Note: every value here is a machine-learned estimate of the named method's result; none was calculated or measured. Some random noise has been added.

The estimated r2SCAN+rVV10 prediction for the relaxed separation work (lower of the values for leaving the impurity on the film or on the substrate) of an interface holding H at a coverage of 0.33 ML between Pd(001) and fluorite-type PbF2(111) (remark: this method failed a lab check: a work of adhesion's change between two substrates) is 0.9 J/m².
For a film of Au(001) on Hf-ended SrHfO3(101) (orthorhombic perovskite structure) with 10.5 F atoms per square nanometre at the interface (remark: not checked against measurements), the relaxed interfacial work of separation expected from estimated r2SCAN is about 1.5 J/m2.
Our estimated r2SCAN+rVV10 estimate of the work of separation after relaxation for the Ca(111)/TiN(110) (rock salt structure) junction incorporating 10.9 atoms/nm² of B (remark: this method has passed no lab check, and failed one on pairs that react) is about 2.71 J/m2.
For an overlayer of Mg(0001) on FeB-type TiB(101) with Cr at 1/2 monolayer coverage at the buried interface (remark: this method has passed no lab check, and failed one on pairs that react), estimated r2SCAN+rVV10 gives the relaxed separation work as 2.40 J/m².
For a system consisting of Ag(111) on Si-ended V3Si(111) (A15 structure) with 0.69 ML of Mn where the two meet (remark: not checked against measurements), the estimated r2SCAN relaxed adhesion energy (work per area to split the interface, minimized over which surface keeps the impurity) is 2.0 J/m².
The relaxed separation energy per unit area that estimated r2SCAN+rVV10 assigns to a layer of Au(001) on a substrate of CrB-type VB(111) with N impurities at 3.8e14 cm⁻² sandwiched between them (remark: this method has passed no lab check, and failed one on pairs that react) is 2.0 J/m2.
For a system consisting of the interface between Au(001) and caesium chloride-type RuSi(110) containing S at 9.8 atoms per nm² (remark: this method has passed no lab check, and failed one on pairs that react), the estimated r2SCAN+rVV10 relaxed separation work (lower of the values for leaving the impurity on the film or on the substrate) is 0.69 J/m².
Estimated r2SCAN+rVV10 predicts the work of adhesion (energy per area to part the interface into relaxed surfaces, leaving the impurity where the energy is lower) for Ce(111)/Sr-ended SrHfO3(101) (orthorhombic perovskite structure) with F at an areal density of 10.5 nm^-2 between film and substrate (remark: this method failed a lab check: a work of adhesion's change between two substrates) to be about 1.4 J/m2.
The estimated r2SCAN value of the work of separation after relaxation for Ir(001)/zircon-type YVO4(100) with 7.9e14 atoms/cm² of B between film and substrate (remark: not checked against measurements) is 0.5 J/m2.
The work of separation (relaxed, with the impurity staying on whichever surface gives the lower energy) for an interface holding 7.5 atoms of P per square nanometre between Cd(0001) and Al-ended Ti2AlN(0001) (211 MAX structure) (remark: not checked against measurements), according to estimated r2SCAN, is 0.6 J/m2.
Based on estimated r2SCAN, the relaxed work of separation for the La(111)/CrB-type VB(101) interface with Mg at a dose of 1.4e15 cm^-2 (remark: not checked against measurements) is estimated at about 1.6 J/m2.
In estimated r2SCAN+rVV10, the relaxed separation energy per unit area associated with N-ended tungsten carbide-type TaN(10-12) coated with NiAl(110), with F at a coverage of 1/3 ML at the boundary (remark: this method has passed no lab check, and failed one on pairs that react) is about 0.7 J/m².
Within estimated r2SCAN, the relaxed work of separation for the Ag(111)-on-Sr-ended SrHfO3(010) (orthorhombic perovskite structure) interface carrying 8.5 Cl atoms per square nanometre (remark: not checked against measurements) comes to 0.7 J/m2.
For the relaxed separation work (lower of the values for leaving the impurity on the film or on the substrate) of the Ga(010)/NaF(001) (rock salt structure) interface after the addition of 7.7 atoms of S per square nanometre (remark: this method failed a lab check: a work of adhesion's change between two substrates), estimated r2SCAN+rVV10 yields 0.6 J/m².
